Estimated by a model fitted to DFT

Calculations on substitutional C on the O sublattice paired with a Fe interstitial in monoclinic HfO2 (P21/c) with ML-predicted HSE06 (remark: shallow levels aren't counted) yield a E(0/-1) − E_VBM of 3.57 eV.